Surrogate-model predictions

According to estimated r2SCAN+rVV10, cubic HfW₂(100) grown on rhombohedral Y₂C(0001) has an ideal work of separation of 2.81 J/m2.
At the estimated r2SCAN+rVV10 level, hexagonal Zr(101̄0) grown on cubic HfN(100) shows an ideal work of separation of 3.03 J/m2.
At the estimated r2SCAN+rVV10 level, cubic NbIr₃(100) grown on cubic CaF₂(110) (remark: this method failed a lab check: work of separation) shows an ideal work of separation of 1.08 J/m2.
At the estimated r2SCAN+rVV10 level, trigonal PtTe₂(0001) grown on tetragonal CuInSe₂(101) (remark: this method failed a lab check: work of separation) shows an ideal work of separation of 0.37 J/m2.
According to estimated r2SCAN+rVV10, rhombohedral Pt₃Te₄(0001) grown on hexagonal Sc₅Si₃(0001) has an ideal work of separation of 1.78 J/m2.
At the estimated r2SCAN+rVV10 level, P63/mmc Co(10-11) on Pnma Co2Si(001) shows an ideal work of separation of 4.24 J/m2.
According to estimated r2SCAN+rVV10, cubic TiTc(110) grown on cubic Yb(111) has an ideal work of separation of 2.6 J/m2.
At the estimated r2SCAN+rVV10 level, trigonal CaZn₂P₂(101̄1) grown on tetragonal PtS(110) shows an ideal work of separation of 1.44 J/m2.
At the estimated r2SCAN+rVV10 level, trigonal Ti₃O(101̄0) grown on hexagonal Ti₂AlC(0001) shows an ideal work of separation of 3.55 J/m2.
At the estimated r2SCAN+rVV10 level, the Y(0001)/Si-terminated La₂SiO₅(010) interface (remark: this method failed a lab check: a work of adhesion's change between two substrates) shows an ideal work of separation of 1.36 J/m2.
At the estimated r2SCAN+rVV10 level, orthorhombic Pt₂Ge₃(201) grown on orthorhombic AuSn₄(010) shows an ideal work of separation of 1.33 J/m2.
According to estimated r2SCAN+rVV10, cubic LiGa(111) grown on trigonal NiTe₂(0001) has an ideal work of separation of 0.89 J/m2.
According to estimated r2SCAN+rVV10, the Au(001)/LiTaO₃(112̄0) interface (remark: this method failed a lab check: a work of adhesion's change between two substrates) has an ideal work of separation of 0.72 J/m2.
At the estimated r2SCAN+rVV10 level, cubic BaMoO₃(111) grown on cubic LiGa(111) shows an ideal work of separation of 1.81 J/m2.
According to estimated r2SCAN+rVV10, hexagonal Re(0001) grown on cubic GaP(100) (remark: this method failed a lab check: work of separation) has an ideal work of separation of 3.24 J/m2.
According to estimated r2SCAN+rVV10, I41md NbP(001) on P63/mmc NiAs(10-11) has an ideal work of separation of 3.72 J/m2.